None of the values below was calculated or measured; each is a machine-learned estimate of what the named method would yield. Some random noise has been added.

This section concerns interstitial Au where Ni meets Si(100) (remark: an idealized interface), whose dopant segregation energy (positive if the dopant prefers the semiconductor interior to every interface site) in ML-predicted r2SCAN meta-GGA is -3.3 eV.
ML-predicted HSE06 hybrid DFT | a rhenium atom occupying a silicon lattice site next to an interstitial scandium atom (Re$_\text{Si}$–Sc$_\text{i}$) in zincblende Si$_{0.5}$Ge$_{0.5}$ (modeled as an ordered alloy) | binding energy E$_b$ (neutral pair from neutral constituents, positive means attraction) | 2.1 eV
The entry for a pair made of a chromium-for-germanium substitution and chlorine at an interstitial site (Cr_Ge–Cl_i) in α-quartz GeO2 (P3121, no. 152) records the ML-predicted HSE06 hybrid DFT binding energy (energy cost of separating the pair) for neutral defects as 2.0 eV.
As for arsenic replacing tellurium complexed with a molybdenum interstitial in cubic zinc telluride, the binding energy (positive if they attract) (between neutral defects) with ML-predicted HSE06 hybrid DFT comes out at 2.14 eV.
The ML-predicted r2SCAN+rVV10 data give the work of separation (relaxed separated slabs minus the joined interface, per unit area, with the impurity on its preferred side) for a layer of Bi(0001) on a substrate of YB<sub>6</sub>(111) with 7.8e14 atoms/cm² of B sandwiched between them (remark: this method has passed no lab check, and failed one on pairs that react) as 0.6 J m-2.
